Machine-learning estimates, not calculations

{"compound": "TiAl3(112)/rhombohedral LaAlO3(11-20)", "method": "ML-r²SCAN+rVV10", "remark": "this method failed a lab check: work of separation", "ideal work of separation (W_sep) [J/m2]": 1.5}
{"compound": "HfGe2(021)/Ba2ZrO4(110)", "method": "ML-r²SCAN+rVV10", "remark": "this method failed a lab check: work of separation", "ideal work of separation (W_sep) [J/m2]": 1}
{"compound": "SrCaSi(001)/SnNb2O6(100)", "method": "ML-r²SCAN+rVV10", "ideal work of separation (W_sep) [J/m2]": 1.5}
{"compound": "B-terminated ZrB2(0001)–Pd(001) interface", "method": "ML-r²SCAN+rVV10", "remark": "this method has passed no lab check, and failed one on pairs that react", "separation work [J/m2]": 4.8}
{"compound": "Ga4GeO8(20-1)/CaI2(0001)", "method": "ML-r²SCAN+rVV10", "ideal work of separation (W_sep) [J/m2]": 0.2}
{"compound": "hexagonal GaN(10-10)/GeF2(101)", "method": "ML-r²SCAN+rVV10", "ideal work of separation (W_sep) [J/m2]": 1.2}
{"compound": "Au(111)/In(110)", "method": "ML-r²SCAN+rVV10", "ideal work of separation (W_sep) [J/m2]": 1.8}
{"compound": "P4/mmm TaRu(101) on Pnma TiSi(001)", "method": "ML-r²SCAN+rVV10", "ideal work of separation (W_sep) [J/m2]": 3.7}
{"compound": "Cmcm ZrTe5(010) on P6/mmm YbSi2(11-20)", "method": "ML-r²SCAN+rVV10", "ideal work of separation (W_sep) [J/m2]": 0.6}
{"compound": "TiW(111) [bcc (111)]/AlN(0001)A", "method": "ML-r²SCAN+rVV10", "remark": "this method failed a lab check: work of separation", "ideal work of separation (W_sep) [J/m2]": 4.6}
{"compound": "OsB2(110)–Cr(110) interface", "method": "ML-r²SCAN+rVV10", "remark": "this method has passed no lab check, and failed one on pairs that react", "separation work [J/m2]": 4.7}
{"compound": "Na(100)/HfW2(100)", "method": "ML-r²SCAN+rVV10", "ideal work of separation (W_sep) [J/m2]": 1.6}